Y2Pd5B2 (P4/mmm) by ML-DFT (r2SCAN) -> ε2^inter(1.5 eV) 25.9
orthorhombic Ru5IrAlTaHf8 (Fmm2) by ML-DFT (r2SCAN) -> density of states at the Fermi energy 0.379 per eV per atom
N8H6O6Pb (P-1) by ML-r2SCAN+rVV10 -> frequency of the highest longitudinal optical (LO) mode at the Γ point 3597 cm-1
orthorhombic Sr3Te2Se (Immm), at 300 K by ML-r2SCAN+rVV10 -> median speed of heat-carrying phonons 1.83 km s⁻¹
Ni2In3 (01-11)/AlInAs2 (001) [zincblende (100)] by ML-r2SCAN+rVV10 -> interfacial dipole energy 0.12 eV
monoclinic H24C13N4O7 (Pm) by ML-DFT (r2SCAN) -> vibrational free energy F_vib at T = 600 K 141 meV/atom
orthorhombic Al5Ge (Cmmm) by ML-DFT (r2SCAN) -> elastic constant C33 118 GPa
ZrAu3Al2 (P63/mmc) by ML-DFT (r2SCAN) -> ε2^inter(1.25 eV) 32.5
rhombohedral PtIr6In5Zn5Sc5 (R-3m) by ML-DFT (r2SCAN) -> reflectance at 650 nm 54.0 %
Gd7F12Cl (R-3) by ML-r2SCAN+rVV10 -> energy difference between the first and second conduction bands 0.11 eV
triclinic C24H20Zn3N10O10 (P-1) by ML-r2SCAN+rVV10 -> Pugh's ratio B/G 2.46
monoclinic Cd2V5Cs4ClO16 (P2_1) by ML-r2SCAN shifted to the HSE06 gap -> Abbe number Vd 27.2